Calculated results with some random noise added

approximate HSE06 hybrid DFT run on 2H-WSe2, vacancy–hydrogen complex (V_W–H_i) finished: charge-state transition level (+/0) referenced to the VBM = 0 eV
approximate HSE06 hybrid DFT run on 4H-SiC in P63mc, Sc on Si's site next to Si on C's site finished: charge-state transition level (0/−) referenced to the VBM = 0.87 eV
approximate r2SCAN meta-GGA run on monoclinic HfO2, interstitial tantalum diffusion, charge state +2, unpaired electrons: 1 finished: barrier to migration in the [1 0 1] direction = 2.56 eV
approximate HSE06 hybrid DFT run on Y2O3 in Ia-3, B migration by the vacancy mechanism, bixbyite, on Y's site, paired with a vacancy of Y, charge -3 finished: E_mig for 3D diffusion = 3.16 eV
approximate HSE06 hybrid DFT run on monoclinic ZrO2 in P21/c, Mg on Zr's site next to Mg on Zr's site (remark: the host may rearrange around Mg_Zr–Mg_Zr(-1)) finished: binding energy Eb for Mg_Zr⁻ + Mg_Zr⁰ -> (Mg_Zr-Mg_Zr)⁻ (energy cost of separating the pair) = 1.09 eV
approximate HSE06 hybrid DFT run on diamond-cubic Si, V_Si-mediated Se_Si diffusion, charge state +1, unpaired electrons: 1 (remark: The lowest form's or the saddle's largest moves, in the smaller cell and then in HSE06, add up to over 0.8 Å, so HSE06's value is less sure) finished: E_mig for 3D diffusion = 1.74 eV
approximate HSE06 hybrid DFT run on cubic BAs in F-43m, As on B's site next to a vacancy of B finished: binding energy Eb for As_B²⁺ + V_B⁻ -> (As_B-V_B)⁺ (energy cost of separating the pair) = 1.33 eV
approximate HSE06 hybrid DFT run on InGaZnO4 in P2/m, Zn on Ga's site next to interstitial H, an ordered alloy finished: charge-state transition level (+/0) referenced to the VBM = 0.41 eV
approximate HSE06 hybrid DFT run on zinc-blende SiGe, arsenic–vacancy complex (As_Si–V_Ge), atomically ordered alloy (remark: As_Si–v_Ge(-1) can rearrange into a lower defect; As_Si–v_Ge(-2) can rearrange into a lower defect) finished: charge-state transition level (−/2−) referenced to the VBM = 1.21 eV
approximate HSE06 hybrid DFT run on zinc-blende ZnS in F-43m, sodium–vacancy complex (Na_Zn–V_S) finished: binding energy Eb for Na_Zn⁻ + V_S⁰ -> (Na_Zn-V_S)⁻ (energy cost of separating the pair) = 1.22 eV
approximate HSE06 hybrid DFT run on HfZrO4 (hafnium zirconium oxide) in Pc, carbon–carbon complex (C_O–C_O), atomically ordered alloy (remark: a level of C_O–C_O may be missing) finished: charge-state transition level (0/2−) referenced to the VBM = 4.16 eV
approximate HSE06 hybrid DFT run on cubic ZnTe, nitrogen–vacancy complex (N_Te–V_Zn) (remark: N_Te–v_Zn(+1) can rearrange into a lower defect; the host may rearrange around N_Te–v_Zn(+1); N_Te–v_Zn can rearrange into a lower defect) finished: charge-state transition level (+/0) referenced to the VBM = -0.02 eV
approximate r2SCAN meta-GGA run on θ-Al2O3, interstitial arsenic diffusion, charge state -1 finished: barrier to migration in the [0 1 0] direction = 0.09 eV
approximate HSE06 hybrid DFT run on rutile GeO2, V_Ge-mediated Sr_Ge diffusion, charge state -6 (remark: The guest and the vacancy have formal charges of one sign, so they may repel, and be kept together only by the definition) finished: barrier to migration in the [1 1 0] direction = 2.79 eV
approximate r2SCAN meta-GGA run on β-Si3N4, interstitial aluminum diffusion, charge state +3 finished: barrier to migration in the [0 0 1] direction = 0.25 eV
approximate HSE06 hybrid DFT run on w-AlN, oxygen–sulfur complex (O_N–S_N) finished: binding energy Eb for neutral pair from neutral constituents (energy cost of separating the pair) = 1.51 eV
approximate HSE06 hybrid DFT run on diamond-cubic Ge, bismuth–hydrogen complex (Bi_Ge–H_i) finished: binding energy Eb for Bi_Ge⁺ + H_i⁻ -> (Bi_Ge-H_i)⁰ (energy cost of separating the pair) = 1.1 eV
approximate r2SCAN meta-GGA run on zinc-blende AlAs, interstitial cobalt diffusion, charge state +1, unpaired electrons: 2 finished: E_mig for 3D diffusion = 0.03 eV
approximate HSE06 hybrid DFT run on alpha-quartz SiO2, aluminum–fluorine complex (Al_Si–F_i) (remark: Al_Si–F_i can rearrange into a lower defect; F_i(+1) can rearrange into a lower defect; F_i can rearrange into a lower defect) finished: binding energy Eb for Al_Si⁰ + F_i⁺ -> (Al_Si-F_i)⁺ (energy cost of separating the pair) = 0.82 eV
approximate HSE06 hybrid DFT run on bixbyite In2O3 in Ia-3, nitrogen–zinc complex (N_O–Zn_In) finished: charge-state transition level (3+/2+) referenced to the VBM = 1.18 eV
approximate HSE06 hybrid DFT run on cuprite (Cu2O), chlorine–vacancy complex (Cl_O–V_Cu) finished: charge-state transition level (0/−) referenced to the VBM = 1.97 eV
approximate HSE06 hybrid DFT run on zinc-blende BN, magnesium–oxygen complex (Mg_B–O_N) finished: binding energy Eb for Fermi energy at the valence band edge (energy cost of separating the pair) = 1.42 eV
approximate HSE06 hybrid DFT run on wurtzite GaN, magnesium–zinc complex (Mg_Ga–Zn_Ga) finished: charge-state transition level (−/2−) referenced to the VBM = 1.16 eV
approximate HSE06 hybrid DFT run on β-Ga2O3, calcium–silicon complex (Ca_Ga–Si_Ga) finished: binding energy Eb for Ca_Ga⁰ + Si_Ga⁺ -> (Ca_Ga-Si_Ga)⁺ (energy cost of separating the pair) = 0.24 eV
approximate r2SCAN meta-GGA run on ordered zinc-blende InGaAs2, interstitial magnesium diffusion, charge state +2 finished: 2D migration barrier in the (0 0 1) plane = 0.82 eV
approximate HSE06 hybrid DFT run on zinc-blende CdTe, V_Te-mediated Cl_Te diffusion, charge state +3 (remark: The guest and the vacancy have formal charges of one sign, so they may repel, and be kept together only by the definition; The lowest form's or the saddle's largest moves, in the smaller cell and then in HSE06, add up to over 0.8 Å, so HSE06's value is less sure) finished: E_mig for 3D diffusion = 1.23 eV
approximate HSE06 hybrid DFT run on fluorite CaF2, sodium–hydrogen complex (Na_Ca–H_i) finished: charge-state transition level (+/0) referenced to the VBM = 0.51 eV
approximate HSE06 hybrid DFT run on MgO (magnesium oxide) in Fm-3m, nitrogen–vacancy complex (N_O–V_O) finished: binding energy Eb for N_O⁻ + V_O²⁺ -> (N_O-V_O)⁺ (energy cost of separating the pair) = 1.22 eV
approximate HSE06 hybrid DFT run on zinc-blende GaAs in F-43m, arsenic–tin complex (As_Ga–Sn_Ga) finished: charge-state transition level (3+/2+) referenced to the VBM = -0.14 eV
approximate r2SCAN meta-GGA run on wurtzite ZnO, V_Zn-mediated Cu_Zn diffusion, charge state -2, unpaired electrons: 1 finished: 2D migration barrier in the (0 0 1) plane = 0.87 eV
approximate r2SCAN meta-GGA run on orthorhombic YF3, interstitial titanium diffusion, charge state +2, unpaired electrons: 2 finished: barrier to migration in the [0 1 0] direction = 1.35 eV
approximate HSE06 hybrid DFT run on rhombohedral LaAlO3 in R-3c, calcium–strontium complex (Ca_La–Sr_La) finished: charge-state transition level (+/0) under the CBM = 4.8 eV